# Estimates from a network trained on simulations for real and hypothetical materials (not simulated directly)

The (11-2) surface of Sr2ScNbO6 in P21/m (from the bulk band edges) was studied in ML-HSE06, where its ionization energy equals 7.11 eV.

Within ML-HSE06, the (010) surface of KH2AsO2 in Pnma (from the bulk band edges) is found to have an ionization energy of 6.52 eV.

Within ML-HSE06, the (001) surface of Sr3La7Mo7AsN22 in C2/c (from the bulk band edges) is found to have an ionization energy of 4.75 eV.

Within ML-HSE06, an orthorhombic CsBaP(001) slab in Pnma, orthorhombic (from the bulk band edges) is found to have an ionization energy of 2.04 eV.

a rhombohedral CoFeO$_3$(2$\bar{1}$$\bar{1}$3) slab in R$\bar{3}$, rhombohedral (from the bulk band edges) was studied in ML-r2SCAN+U, where its ionization energy equals 6.79 eV.

Within ML-HSE06, the (110) surface of La3OsO7 in Cmcm (from the bulk band edges) is found to have an ionization energy of 4.62 eV.

a trigonal Li$_2$Ag$_4$Te$_2$Se(10$\bar{1}$1) slab in P$\bar{3}$m1, trigonal (from the bulk band edges) was studied in ML-r2SCAN+rVV10, where its ionization energy equals 4.70 eV.

a monoclinic BiScS$_3$(10$\bar{1}$) slab in P2$_1$/m, monoclinic (from the bulk band edges) was studied in ML-r2SCAN+rVV10, where its ionization energy equals 5.85 eV.